Output of a DFT surrogate for possibly hypothetical materials (not first-principles results).

ML-DFT (r2SCAN) run on CuRh2S4 (310) (No. 227) finished: WF = 5.34 eV
ML-DFT (r2SCAN) run on BaLaGe2 (001) (No. 59) finished: WF = 1.84 eV
ML-r²SCAN+rVV10 run on GdZrAl2Ga2 (I-4m2), (100) surface finished: WF = 4.14 eV
ML-DFT (r2SCAN) run on SrPt3O4 (100) (No. 223) finished: WF = 3.20 eV
ML-DFT (r2SCAN) run on MnFe2Si4 (R-3m), (11-20) surface finished: WF = 4.71 eV
ML-DFT (r2SCAN) run on LiYGaGe6 (013) (No. 51) finished: WF = 4.11 eV
ML-DFT (r2SCAN) run on W4MoZn (112) (No. 123) finished: WF = 4.52 eV
ML-DFT (r2SCAN) run on Zr6Sc2O (110) (No. 225) finished: WF = 3.39 eV